Approximate values from a learned model (not first-principles results).

crystal	space group	case	theory	remark	result
LaTi$_8$AgIr$_2$Au	No. 200	-	ML-r2SCAN	-	bulk modulus 140 GPa
LaCuAl	No. 189	-	ML-r2SCAN	-	phonon-limited resistivity at 300 K 77 μΩ cm
(102) Li$_4$Zn$_5$Al$_2$SiAs$_8$ surface	No. 111	-	ML-r2SCAN	-	surface energy 0.58 J/m2
amorphous Sn42Ga41Al17 oxide	-	-	ML-r2SCAN+rVV10	a learned potential made the glass	formation energy -2.06 eV/atom
ordered Al$_4$Sb$_2$Te$_2$Se$_{0.875}$S$_{0.125}$	No. 58	-	ML-r2SCAN+rVV10	-	mean electron mass 0.48 m_e
non-crystalline H$_{29}$N$_{71}$ (density 2.019 g/cm³)	-	-	ML-r2SCAN+rVV10	a learned potential made the glass	formation energy -0.01 eV/atom
VB$_2$ (vanadium diboride)	No. 166	(01$\bar{1}$2)-oriented surface	ML-r2SCAN	-	surface energy 3.03 J/m2
amorphous SiO$_2$/HfO$_2$ with a mixed-oxide dipole layer (50% Sc, 50% Zr)	-	-	ML-r2SCAN	a learned potential made the glass; this method failed a lab check; the HfO2 is largely crystalline	threshold shift -0.088 V
Sr$_2$Ti$_4$O$_9$F$_2$	No. 12	Al substitutional on Ti (Al$_{Ti}$)	ML-DD-RSH-CAM	further charges may be stable	transition level above valence band (0/-1) 2.15 eV
SrN$_6$(113)/HgAl$_2$O$_4$(110) [Fd$\bar{3}$m], coincidence cell 2	-	-	ML-r2SCAN+rVV10 with HSE06 band edges	-	valence offset (film less substrate) 0.13 eV
MgInAsTe	No. 160	Te-on-As antisite (Te$_{As}$), optimal growth conditions for forming the defect	ML-r2SCAN+rVV10 with HSE06 band edges	further charges may be stable	formation energy with Fermi level in mid gap -0.02 eV
Li$_3$Ag$_3$P$_2$S$_8$	No. 1	calculated at 300 K	ML-r2SCAN	-	isotopically pure lattice thermal conductivity 0.68 W/(m K)